## MnPdAsO$_{6}$ (#15), at 300 kelvin
ML-r2SCAN+U results
isotopically pure lattice thermal conductivity: 13.9 W/(m K)

## cesium gadolinium zinc sulfide CsGdZnS$_{3}$ (#63), at 300 kelvin
ML-r2SCAN+rVV10 results
isotopically pure lattice thermal conductivity: 2.07 W/(m K)

## Na$_{15}$Ta$_{2}$Sb$_{3}$O$_{20}$ (#20)
ML-r²SCAN results
isotope-pure κ$_{ph}$ at T = 300 K, averaged over directions (BTE, r2SCAN): 1.71 W/(m K)

## Ag$_{2}$InBSe$_{4}$ (#82)
ML-r2SCAN+rVV10 results
isotope-pure κ$_{ph}$ at T = 300 K, averaged over directions (BTE, r2SCAN): 0.50 W/(m K)

## strontium indium phosphide Sr$_{3}$In$_{2}$P$_{4}$ (#58)
ML-r2SCAN+rVV10 results
isotope-pure κ$_{ph}$ at T = 300 K, averaged over directions (BTE, r2SCAN): 3.11 W/(m K)

## ordered SiSb$_{0.25}$P$_{0.75}$ (#147), temperature: 300
ML-r2SCAN+rVV10 results
isotope-pure κ$_{ph}$ at T = 300 K, averaged over directions (BTE, r2SCAN): 19.6 W/(m K)

## copper manganese oxide CuMn$_{5}$O$_{12}$ (#12), at 300 kelvin
ML-r2SCAN+U results
isotopically pure lattice thermal conductivity: 52 W/(m K)

## ordered NaGa$_{0.5}$Al$_{0.5}$Te$_{2}$ (#121), temperature: 300
ML-r2SCAN+rVV10 results
isotope-pure κ$_{ph}$ at T = 300 K, averaged over directions (BTE, r2SCAN): 0.88 W/(m K)

## SnSeS (#164)
ML-r2SCAN+rVV10 results
isotope-pure κ$_{ph}$ at T = 300 K, averaged over directions (BTE, r2SCAN): 8.3 W/(m K)

## La2CuGaS5 (P-1), at 300 K
ML-r²SCAN results
isotopically pure lattice thermal conductivity: 1.40 W/(m K)

## cesium francium aluminum antimonide CsFrAl$_{2}$Sb$_{8}$ (#3), temperature: 300
ML-r2SCAN+rVV10 results
isotope-pure κ$_{ph}$ at T = 300 K, averaged over directions (BTE, r2SCAN): 0.63 W/(m K)

## CsTlO2 (P3), at 300 K
ML-r²SCAN results
isotopically pure lattice thermal conductivity: 1.21 W/(m K)

## zinc fluoride ZnF$_{2}$ (#225), at 300 kelvin
ML-r²SCAN results
isotopically pure lattice thermal conductivity: 6.0 W/(m K)

## CaCdSi$_{2}$P$_{4}$ (#82), at 300 kelvin
ML-r²SCAN results
isotopically pure lattice thermal conductivity: 2.69 W/(m K)

## Mg2TiAl2Se7S (Cc), temperature: 300
ML-r²SCAN results
isotope-pure κ$_{ph}$ at T = 300 K, averaged over directions (BTE, r2SCAN): 2.15 W/(m K)

## manganese iron copper oxide Mn$_{2}$FeCuO$_{6}$ (#14), at 300 kelvin
ML-r2SCAN+U results
isotopically pure lattice thermal conductivity: 6.2 W/(m K)

## LiNa$_{3}$S$_{6}$U$_{2}$ (No. 12), for T = 300 K
ML-r²SCAN results
isotopically pure lattice thermal conductivity: 1.89 W/(m K)

## cesium niobium oxide Cs$_{8}$Nb$_{6}$O$_{19}$ (#87), at 300 kelvin
ML-r²SCAN results
isotopically pure lattice thermal conductivity: 0.46 W/(m K)

## barium strontium germanide BaSrGe (#62)
ML-r2SCAN+rVV10 results
isotope-pure κ$_{ph}$ at T = 300 K, averaged over directions (BTE, r2SCAN): 1.10 W/(m K)

## Sr$_{3}$Ca$_{2}$Si$_{2}$N$_{6}$ (#15), at 300 kelvin
ML-r²SCAN results
isotopically pure lattice thermal conductivity: 2.83 W/(m K)

## potassium neodymium telluride KNdTe$_{4}$ (#125), at 300 kelvin
ML-r2SCAN+rVV10 results
isotopically pure lattice thermal conductivity: 1.40 W/(m K)

## Co$_{4}$B$_{6}$O$_{13}$ (#217), at 300 kelvin
ML-r2SCAN+U results
isotopically pure lattice thermal conductivity: 33 W/(m K)

## BaAlBO$_{4}$ (#14), at 300 kelvin
ML-r²SCAN results
isotopically pure lattice thermal conductivity: 1.91 W/(m K)

## Mn$_{2}$Al$_{2}$V$_{2}$Sn$_{2}$O$_{13}$ (#7), at 300 kelvin
ML-r2SCAN+U+rVV10 results
isotopically pure lattice thermal conductivity: 5.5 W/(m K)

## gallium aluminum oxide Ga$_{2}$Al$_{4}$O$_{9}$ (#55)
ML-r²SCAN results
isotope-pure κ$_{ph}$ at T = 300 K, averaged over directions (BTE, r2SCAN): 17.0 W/(m K)

## rubidium scandium oxide RbScO$_{2}$ (#141), at 300 kelvin
ML-r²SCAN results
isotopically pure lattice thermal conductivity: 4.9 W/(m K)

## AgSnO(PO4) (C2/c), at 300 K
ML-r²SCAN results
isotopically pure lattice thermal conductivity: 2.05 W/(m K)

## zinc manganese indium sulfide ZnMnIn$_{4}$S$_{8}$ (#81), at 300 kelvin
ML-r²SCAN results
isotopically pure lattice thermal conductivity: 6.8 W/(m K)

## Ca2AlTe3Se5 (P-31m)
ML-r2SCAN+rVV10 results
isotope-pure κ$_{ph}$ at T = 300 K, averaged over directions (BTE, r2SCAN): 1.23 W/(m K)

## Er3Mg4CdGaNiS12 (P2), temperature: 300
ML-r2SCAN+rVV10 results
isotope-pure κ$_{ph}$ at T = 300 K, averaged over directions (BTE, r2SCAN): 2.04 W/(m K)

## MgIn2GeP4 (Pmn21), temperature: 300
ML-r2SCAN+rVV10 results
isotope-pure κ$_{ph}$ at T = 300 K, averaged over directions (BTE, r2SCAN): 21.9 W/(m K)

## magnesium tungsten oxide MgWO$_{4}$ (#15), at 300 kelvin
ML-r2SCAN+rVV10 results
isotopically pure lattice thermal conductivity: 5.5 W/(m K)